Surrogate-model predictions

F-43m ZnS(110) on F-43m LuNiSb(110) / surrogate r2SCAN+rVV10 / ideal work of separation: 1.13 J/m2
ZrTe(11-20) (P-6m2) on top of Zr2InN(0001) (P6_3/mmc) / surrogate r2SCAN+rVV10 / ideal work of separation: 2.51 J/m2
PtIn2(111) (Fm-3m) on top of Nb3Sn(111) (Pm-3n) / surrogate r2SCAN+rVV10 / ideal work of separation: 2.78 J/m2
Ni(001) on a Li3PO4(010) substrate / surrogate r2SCAN+rVV10 (remark: this method failed a lab check: a work of adhesion's change between two substrates) / ideal work of separation: 0.91 J/m2
ThSe(100) (Fm-3m) on top of Hf5Te4(110) (I4/m) / surrogate r2SCAN+rVV10 / ideal work of separation: 0.9 J/m2
WN(0001) (P-6m2) on top of Ta2C(10-10) (P-3m1) / surrogate r2SCAN+rVV10 / ideal work of separation: 6.81 J/m2
ScGe2(021) (Cmcm) on top of ZnSe(110) (F-43m) / surrogate r2SCAN+rVV10 (remark: this method failed a lab check: work of separation) / ideal work of separation: 1.01 J/m2
MnPt(101) (P4/mmm) on top of SrPd5(10-10) (P6/mmm) / surrogate r2SCAN+rVV10 / ideal work of separation: 3.62 J/m2
P4/mmm CoPt(101) on Fm-3m HgPo(110) / surrogate r2SCAN+rVV10 / ideal work of separation: 2.08 J/m2
ScSb(100) (Fm-3m) on top of B2O3(01-11) (P3_121) / surrogate r2SCAN+rVV10 (remark: this method failed a lab check: work of separation) / ideal work of separation: 0.34 J/m2
SrAg5(0001) (P6/mmm) on top of Ta5N6(0001) (P6_3/mcm) / surrogate r2SCAN+rVV10 / ideal work of separation: 1.96 J/m2
CuAu(101) on an Y2Si2O7(111) substrate / surrogate r2SCAN+rVV10 (remark: this method failed a lab check: a work of adhesion's change between two substrates) / ideal work of separation: 0.71 J/m2
Li(110) on TiSi-ended Ti5Si3(10−11) (Mn5Si3 structure) / surrogate r2SCAN+rVV10 (remark: this method has passed no lab check, and failed one on pairs that react) / ideal work of separation: 1.94 J/m2
BaS3(001) (P-42_1m) on top of InSb(100) (F-43m) / surrogate r2SCAN+rVV10 / ideal work of separation: 0.57 J/m2
PdSb2(110) (Pa-3) on top of RhSi(110) (P2_13) / surrogate r2SCAN+rVV10 / ideal work of separation: 2.02 J/m2
Cr5B3(001) (I4/mcm) on top of NbRh3(110) (Pm-3m) / surrogate r2SCAN+rVV10 / ideal work of separation: 5.25 J/m2
Cr(110) on TeO2(101) (paratellurite structure) / surrogate r2SCAN+rVV10 (remark: this method failed a lab check: a work of adhesion's change between two substrates) / ideal work of separation: 3.49 J/m2
Ru(10-11) (P6_3/mmc) on top of NbAu2(10-10) (P6/mmm) / surrogate r2SCAN+rVV10 / ideal work of separation: 5.45 J/m2
Ir2Si(010) (Pnma) on top of CaTiO3(001) (Pnma) / surrogate r2SCAN+rVV10 (remark: this method failed a lab check: work of separation) / ideal work of separation: 1.61 J/m2
InF3(10-14) (R-3c) on top of AgI(110) (F-43m) / surrogate r2SCAN+rVV10 / ideal work of separation: 0.5 J/m2
I41/amd Mo2N(100) on P4/mmm TiAlN2(110) [rock salt (100)] / surrogate r2SCAN+rVV10 / ideal work of separation: 4.13 J/m2
Y(0001) on an Y2Si2O7(110) substrate / surrogate r2SCAN+rVV10 (remark: this method failed a lab check: a work of adhesion's change between two substrates) / ideal work of separation: 1.42 J/m2
La(111) (Fm-3m) on top of Al(100) (Fm-3m) / surrogate r2SCAN+rVV10 / ideal work of separation: 2.27 J/m2
Bi2Ir2O7(110) (Fd-3m) on top of Ni3S2(10-11) (R32) / surrogate r2SCAN+rVV10 / ideal work of separation: 1.57 J/m2